Values estimated by a neural network (not first-principles results)

When BaGaCuCoO5 (#3) is calculated with ML-r²SCAN+U, the shear modulus is 41.5 GPa. We ran ML-r²SCAN on HfTaGe4 (F222) and found that its shear modulus is 103 GPa. When Co2Cr2O7 (#193) is calculated with ML-r²SCAN+U, the shear modulus is 114 GPa. We ran ML-r²SCAN on BaGaSnH (P3m1) and found that its shear modulus is 33.5 GPa. When CaScAlCF4 (#121) is calculated with ML-r²SCAN, the shear modulus is 55 GPa. When Ta4SnC2 (#63) is calculated with ML-r²SCAN, the shear modulus is 87 GPa. When GeB3O6 (#14) is calculated with ML-r²SCAN, the shear modulus is 13.6 GPa. We ran ML-r²SCAN+rVV10 on SrCaSc4Mn2Te12 (P21) and found that its shear modulus is 16.6 GPa. When Fe2TiO3 (#49) is calculated with ML-r²SCAN, the shear modulus is 55 GPa. We ran ML-GGA-PBEsol on Li2NiN (#191) and found that its shear modulus is 47.6 GPa. When ScMg2Au8 (R3) is calculated with ML-r²SCAN, the shear modulus is 30.5 GPa. We ran ML-r²SCAN on La2Cu3ZnGe4 (Pmna) and found that its shear modulus is 54 GPa. When Ni11V6O26 (#2) is calculated with ML-r²SCAN+U+rVV10, the shear modulus is 68 GPa. We ran ML-r²SCAN on Hf4Mg3AgB9C3 (#166) and found that its shear modulus is 119 GPa. We ran ML-r²SCAN on K6CoSi8 (#2) and found that its shear modulus is 9.3 GPa. When La5Te7 (#12) is calculated with ML-r²SCAN+rVV10, the shear modulus is 21.5 GPa.